Surrogate-model predictions for materials that may not exist (not simulated directly)

With ML-DFT-r2SCAN, we obtain for RbScH2As2O8 in P-1 an effective mass (holes) of 11.5 mₑ.
Calculations on Cl(O) in Sr₃WO₆ in R3̄ (in the growth that favours it most) with ML-r2SCAN with HSE06 band edges (remark: further charges may be stable) yield a ΔHf (EF = E_VBM + Eg/2) of 0.22 eV.
Calculations on CsTl₂MnCl₅ in I4/mcm with ML-r2SCAN+U+rVV10 yield an effective mass (holes) of 1.78 mₑ.
With ML-DFT-r2SCAN, we obtain for an isolated As solute atom in Pd an impurity solution energy relative to its pure element of -0.95 eV.
Calculations on the SiGe–a-SiO₀.₈N₀.₈ interface with ML-r2SCAN with hybrid band edges (remark: a learned potential made the glass; this method failed a lab check) yield an electron tunneling barrier of 2.80 eV.
With an ML model of a dielectric-dependent hybrid + spin-orbit coupling, we obtain for Ba0.5Pb0.5ZrO3/AgTaO3 on PbSnO3(001) (remark: this method failed a lab check) a hole barrier from Ba₀.₅Pb₀.₅ZrO₃ into AgTaO₃ of 0.02 eV.
With ML-r2SCAN with HSE06 band edges, we obtain for Tm on Sc's site in Tm3ScO6 in R-3 (remark: further charges may be stable; 4f levels left out) an acceptor ionization energy (-1/0) of 6.04 eV.
Calculations on O vacancy in Pb2(CO3)Br in P321 (in the growth that favours it most) with ML-r2SCAN with HSE06 band edges (remark: further charges may be stable) yield a ΔHf (EF = E_VBM + Eg/2) of 1.77 eV.
Calculations on the Fe–Mn exchange defect in MnFe₂S₄ in I4̄2m (charge: 0) with ML-r2SCAN+rVV10 yield a formation energy of a close antisite pair of 0.18 eV.
With ML-r2SCAN+rVV10, we obtain for Nd₆Al₂AuSe₂Br₇ in P2₁/c a bulk modulus B of 32.6 GPa.
With ML-DFT-r2SCAN, we obtain for Co₅FrSb₂ in P6₃mc a G-modulus of 22.1 GPa.
Calculations on TlGdTi₂O₆ in Pmc2₁ with ML-DFT-r2SCAN yield an electron band mass of 1.61 mₑ.
Calculations on a β-AlIn₀.₅Ga₀.₅O₃/β-Al₁.₅In₀.₂₅Ga₀.₂₅O₃ heterostructure on a (010) β-In₀.₂₅Ga₁.₇₅O₃ substrate with an ML model of a dielectric-dependent hybrid + spin-orbit coupling (remark: this method failed a lab check) yield a hole barrier from β-AlIn₀.₅Ga₀.₅O₃ into β-Al₁.₅In₀.₂₅Ga₀.₂₅O₃ of 0.11 eV.
With ML-r2SCAN and r2SCAN+rVV10, we obtain for Ce₄Ge₆Bi₂Te₁₅ in Pmna an optical dielectric constant of 16.2.
Calculations on Li4Ta3NbO12 in R3 with ML-DFT-r2SCAN yield an orientation-averaged linear expansion coefficient α(300 K) of 11.5 ×10⁻⁶ K⁻¹.
With ML-r2SCAN+U+rVV10, we obtain for KSnVCl₆ in P312 an effective mass (holes) of 2.58 mₑ.
Calculations on CuGa₂ deposited on GaN(0001̄) with ML-r2SCAN with HSE06 band edges (remark: this method failed a lab check) yield a φBn of 0.68 eV.
Calculations on a-Te₀.₅₄Nb₀.₂₅Si₀.₂₁Ox with ML-r2SCAN with HSE06's shift (remark: a learned potential made the glass; this method failed a lab check) yield an estimated Tauc gap of 3.73 eV.
Calculations on Cs₃Y(BO₃)₂ in P3̄m1 (at 300 K) with ML-DFT-r2SCAN yield a monoisotopic lattice thermal conductivity of 1.43 W/mK.
Calculations on a (101)-oriented surface of Ag₂BeGeS₄ in I4̄2m (from the bulk band edges) with ML-DFT-HSE06 yield an E_vac − E_VBM of 6.31 eV.
With ML-DFT-r2SCAN, we obtain for a-GeCaOx (Ge:Ca = 97:3) (remark: a learned potential made the glass) a formation energy per atom of -2.13 eV atom⁻¹.
Calculations on a (010)-oriented surface of SrPd₄Zr₂ in Cmmm with ML-DFT-r2SCAN yield an electron work function of 2.07 eV.
With ML-DFT-HSE06, we obtain for a (231̄)-oriented surface of Ti₂Cu₂HgGeSe₅O₄ in P1̄ (from the bulk band edges) an E_vac − E_VBM of 6.24 eV.
Calculations on ZrIr₃ deposited on ZnO(0001̄) with ML-r2SCAN with HSE06 band edges (remark: this method failed a lab check) yield a φBn of 0.19 eV.
With ML-r2SCAN+rVV10, we obtain for a-Al–Se–S (31 at.% Al, 40 at.% Se and 29 at.% S) (remark: a learned potential made the glass) a density of 3.33 g/cc.
With ML-r2SCAN with HSE06 band edges, we obtain for TiNi₂Ga deposited on ZnO(0001) (remark: this method failed a lab check) a φBn of -0.83 eV.
Calculations on Ge₂NaMnO₄ in Fddd with ML-r2SCAN+U, with HSE06's ε∞ yield an εs of 12.6.
With ML-DFT-r2SCAN, we obtain for Sc₃Ag₂Al₇ in R3̄m a heat of formation of -0.41 eV atom⁻¹.
With ML-DFT-r2SCAN, we obtain for a (112̄0)-oriented surface of Y₄Sb₃S in R3̄m a r²SCAN adsorption energy of H of -0.31 eV.
Calculations on single-layer antimonene supported on Pd(100) with ML-r2SCAN+rVV10 with HSE06 band edges (remark: this method failed a lab check) yield a φBn of 1.02 eV.
With ML-DFT-r2SCAN, we obtain for ScI₂·2H₂O in C2/c an electron band mass of 5.4 mₑ.
With ML-DFT-r2SCAN, we obtain for Sr₅Hf₃Ti₅O₂₁ in P4₂/nmc an εs of 167.